Formula & Theory & γ_int [J m-2] \\
\hline
ErH2 on ZnO(000-1) & ML-r²SCAN & -5.36 \\